Estimated by a model fitted to DFT

{"compound": "orthorhombic ditungsten carbide (010)/tetragonal pentamolybdenum trisilicide (101)", "method": "surrogate r2SCAN+rVV10", "interfacial work of separation [J m-2]": 5.33}
{"compound": "bcc sodium(100)/tetragonal barium titanate (110)", "method": "surrogate r2SCAN+rVV10", "remark": "this method failed a lab check: work of separation", "interfacial work of separation [J m-2]": 0.76}
{"compound": "bcc tantalum(100)/cubic strontium sulfide (100)", "method": "surrogate r2SCAN+rVV10", "remark": "this method failed a lab check: work of separation", "interfacial work of separation [J m-2]": 1.11}
{"compound": "hexagonal nickel nitride (11-21)/fcc gold(110)", "method": "surrogate r2SCAN+rVV10", "interfacial work of separation [J m-2]": 2.74}
{"compound": "calcium(001) on top of zirconium nitride (001)", "method": "surrogate r2SCAN+rVV10", "remark": "this method has passed no lab check, and failed one on pairs that react", "interfacial work of separation [J m-2]": 1.3}
{"compound": "tetragonal zirconia(001)/spinel zinc thioaluminate (100)", "method": "surrogate r2SCAN+rVV10", "interfacial work of separation [J m-2]": 0.76}
{"compound": "bcc niobium(100)/orthorhombic iridium monosilicide (101)", "method": "surrogate r2SCAN+rVV10", "interfacial work of separation [J m-2]": 4.34}
{"compound": "I4/mcm Ni2B(211) on Fm-3m Pt(110)", "method": "surrogate r2SCAN+rVV10", "interfacial work of separation [J m-2]": 4.18}